Surrogate-model predictions

Ni3Si(111) deposited on Ti3O(0001); ML-r2SCAN+rVV10; separation work 5.33 J m-2
Nb3B2(100) deposited on Mo2N(100); ML-r2SCAN+rVV10; separation work 4.41 J m-2
Fm-3m Co(100) on Cmcm Pd3Te2(010); ML-r2SCAN+rVV10; separation work 2.71 J m-2
LiBr(100) deposited on NaBr(110); ML-r2SCAN+rVV10; separation work 0.22 J m-2
GeAsSe(001) deposited on ZnP2(001); ML-r2SCAN+rVV10; separation work 0.36 J m-2
NbRu(110) deposited on Co2B(110); ML-r2SCAN+rVV10; separation work 5.54 J m-2
R3m NiS(11-20) on P63/mmc Zr2InN(0001); ML-r2SCAN+rVV10; separation work 4.1 J m-2
NbAu2(10-11) deposited on SnO2(100); ML-r2SCAN+rVV10 (remark: this method failed a lab check: work of separation); separation work 2.34 J m-2
Fm-3m Pd(111) on I4/m Hf5Te4(110); ML-r2SCAN+rVV10; separation work 2.8 J m-2
IrP3(100) deposited on NaCl(100); ML-r2SCAN+rVV10; separation work 0.26 J m-2
Ti8C5(0001) deposited on V3B2(110); ML-r2SCAN+rVV10; separation work 5.54 J m-2
AlB2-type YSi2(10-10) deposited on InTe(111); ML-r2SCAN+rVV10; separation work 1.01 J m-2
Cmmm Nb5B6(010) on P-3m1 SnS2(0001); ML-r2SCAN+rVV10 (remark: this method failed a lab check: work of separation); separation work 3.3 J m-2
ScNi2(111) deposited on BaNbO3(100); ML-r2SCAN+rVV10; separation work 2.94 J m-2
P63/mmc K3P(0001) on P4mm BaTiO3(100); ML-r2SCAN+rVV10; separation work 0.81 J m-2
Cmcm Y3Ge4(001) on Pnma IrSi(010); ML-r2SCAN+rVV10; separation work 2.69 J m-2
Ca3WO6(010) deposited on LaGaO3(100); ML-r2SCAN+rVV10; separation work 2.67 J m-2
NbB(001) deposited on As2S3(010); ML-r2SCAN+rVV10 (remark: this method failed a lab check: work of separation); separation work 2.38 J m-2
BeTe(110) deposited on NaTmS2(10-14); ML-r2SCAN+rVV10; separation work 0.4 J m-2
AlB2(0001) deposited on WB2(10-12); ML-r2SCAN+rVV10; separation work 3.18 J m-2
Pd2Ge(10-10) deposited on Hf5Te4(110); ML-r2SCAN+rVV10; separation work 1.88 J m-2
LaPO4(010)/Na(110) interface; ML-r2SCAN+rVV10 (remark: this method failed a lab check: a work of adhesion's change between two substrates); ideal work of separation (W_sep) 0.49 J m-2
BiAlO3(11-20) deposited on LuNiSb(110); ML-r2SCAN+rVV10; separation work 2.02 J m-2
β-W(100) deposited on FeB(210); ML-r2SCAN+rVV10; separation work 4.68 J m-2
InGaAs2(100) [zincblende (110)] deposited on CuAlS2(110); ML-r2SCAN+rVV10; separation work 0.6 J m-2
CaMoO4(001) deposited on CaNb2O6(010); ML-r2SCAN+rVV10; separation work 1.51 J m-2
TaAs(103) deposited on MgB2(10-10); ML-r2SCAN+rVV10; separation work 2.32 J m-2
Fd-3m YNi2(111) on P4/nmm TaMoN(001); ML-r2SCAN+rVV10; separation work 2.3 J m-2
tetragonal YSi2(103) deposited on NiB(111); ML-r2SCAN+rVV10; separation work 2.18 J m-2
CuAu(110) deposited on PbF4(001); ML-r2SCAN+rVV10 (remark: this method failed a lab check: work of separation); separation work 1.69 J m-2
YB4(100) deposited on LaSeF(10-12); ML-r2SCAN+rVV10 (remark: this method failed a lab check: work of separation); separation work 1.66 J m-2
P-3m1 Li2CeP2(10-11) on Fm-3m RbF(100); ML-r2SCAN+rVV10; separation work 0.51 J m-2